Crystal  Symmetry  Case  Method  Surface energy γ [J/m^2]
CaHo2  P63/mmc  (10-12) surface  ML-r2SCAN  0.84
TiCoIrSn  F-43m  (331) surface  ML-r2SCAN+rVV10  2.25
Pb2Ta2O7 (lead pyrotantalate)  Cmc21  (041) surface  ML-r2SCAN  0.81
La2SnSe  I41/amd  (101) surface  ML-r2SCAN+rVV10  0.91
NaLi2LaAs2  P-3m1  (01-12) surface  ML-r2SCAN  0.65
Ba2RuF8  C2/m  (001) surface  ML-r2SCAN  0.27
GaGeAs2  P-3m1  (10-13) surface  ML-r2SCAN  0.60
Ba2AgGa  P21/m  (100) surface  ML-r2SCAN  0.40
Pt6Al3Ge2Si  P21  (010) surface  ML-r2SCAN  1.31
GaSbSe3  Cmc21  (601) surface  ML-r2SCAN+rVV10  0.29
SrSn(PO4)2  C2/c  (311) surface  ML-r2SCAN  0.80
Sr6Sb2PS  P21/c  (100) surface  ML-r2SCAN+rVV10  0.60